Throughout this document, values are a machine-learned model's estimates of what the named functional would produce, not calculations or measurements. Some random noise has been added.

The value we adopt for the estimated HSE06 E_b (energy cost of separating the pair) for neutral defects of the Be_{Ge}-Zr_{i} associate in rutile germanium dioxide is 8.9 eV.
Q: What is the estimated HSE06 binding energy (positive if they attract) (between neutral defects) for a nearest-neighbor V(Sn)–Fe(Sn) pair in cassiterite (stannic oxide)? A: about 1.8 eV.
Applied to B-type pentoxide-structured Nb₂O₅ (111) covered first with 8.9 F atoms per square nanometre and then with Pt (111) (remark: not checked against measurements), estimated r2SCAN gives the work of adhesion (energy per area to part the interface into relaxed surfaces, leaving the impurity where the energy is lower) as about 0.7 J m-2.
The best-site segregation energy that estimated r2SCAN assigns to substitutional Sn at the Ta/Si (110) interface (remark: an idealized interface) is -0.31 eV.
